Calculated results with some random noise added

Within approximate HSE06, Si on Hf's site next to interstitial Cu in monoclinic HfO2 is found to have an energy lowering upon pairing, Si_Hf(+1) + Cu_i(+2) → Si_Hf–Cu_i(+3) of 1.38 eV.